Calculated results with some random noise added

wurtzite ZnO, substitutional Na on the Zn sublattice next to a Zn atom at an interstitial site
functional: approximate HSE06
remark: Na_Zn–Zn_i(+1) has rearranged away from the named sites; a level of Na_Zn may be missing
charge-neutral pair binding energy: 4.24 eV

monoclinic HfO2, Si on Hf's site next to interstitial Li
functional: approximate HSE06
binding energy (positive if they attract) (Si_Hf(0) + Li_i(+1) → Si_Hf–Li_i(+1)): 1.38 eV

α-Al2O3 in R-3c, F_O substitutional defect next to F occupying one O site
functional: approximate HSE06
binding energy (positive if they attract) (Fermi level at mid-gap): 0.02 eV

hexagonal La2O3, Si on La's site next to interstitial O
functional: approximate HSE06
binding energy evaluated at mid-gap: 1.24 eV

wurtzite GaN, C_N-F_N pair
functional: approximate HSE06
remark: the host may rearrange around C_N(+3)
equilibrium binding energy at the valence band's top: -0.26 eV

hafnon, HfSiO4, Si at a site normally held by Hf and Al on the Si sublattice on neighbouring sites
functional: approximate HSE06
remark: Al_Si–Si_Hf can rearrange into a lower defect
neutral binding energy: 0.82 eV

zinc-blende GaP, Mg occupying one Ga site in the first coordination shell of S on the P sublattice
functional: approximate HSE06
binding energy at E_F = mid-gap: 0.92 eV

crystalline InGaZnO4, with Ga and Zn ordered in rows, F interstitial with W on the In sublattice as its nearest neighbour
functional: approximate HSE06
remark: F_i can rearrange into a lower defect
binding energy for all-neutral constituents: 3.3 eV

bixbyite In2O3 in Ia-3, W on In's site next to interstitial O
functional: approximate HSE06
neutral binding energy: 3.35 eV

diamond-cubic Ge in Fd-3m, Al_Ge-P_Ge pair
functional: approximate HSE06
binding energy of the pair in charge state 0: 1.08 eV

silicon, Te occupying one Si site and Pt at a site normally held by Si on neighbouring sites
functional: approximate HSE06
neutral-state association energy: 1.16 eV

zinc-blende GaAs, Ga monovacancy adjacent to S substituting for As
functional: approximate HSE06
remark: v_Ga can rearrange into a lower defect
binding energy associated with S_As(+1) + v_Ga(-2) → S_As–v_Ga(-1): 0.93 eV

wurtzite AlN, nearest-neighbour pair of the Ca-on-Al substitution and a single Ca atom replacing Al
functional: approximate HSE06
binding energy (positive if they attract) (Fermi level at the valence band's top): -0.25 eV

anatase TiO2 in I41/amd, Mg atom occupying a Ti site paired with a missing O atom
functional: approximate HSE06
energy released by the reaction Mg_Ti(-2) + v_O(+2) → Mg_Ti–v_O(0): 0.78 eV

HfZrO4 in Pc, Al-on-Zr substitution and the W-on-Hf substitution on neighbouring sites, an ordered alloy
functional: approximate HSE06
remark: some electrons of Al_Zr–W_Hf(-4) may be the host's own; some electrons of W_Hf(-3) may be the host's own
binding energy (positive if they attract) (Al_Zr(-1) + W_Hf(-3) → Al_Zr–W_Hf(-4)): -0.09 eV

rhombohedral LaAlO3, Si-on-Al substitution paired with Mg on the Al sublattice at nearest-neighbour distance
functional: approximate HSE06
E_B (neutral): 5.3 eV